compound, symmetry, functional, largest local spin moment inside an integration sphere [μ_B]
orthorhombic CuNbVS4, Imma, ML-r2SCAN meta-GGA, 1.8